Estimates for ideal, clean interfaces

Cmc21 BaMgF4(010)/I4/mmm La2O2Te(103) stack
functional: ML-estimated r²SCAN+rVV10
work of separation: 0.63 J/m²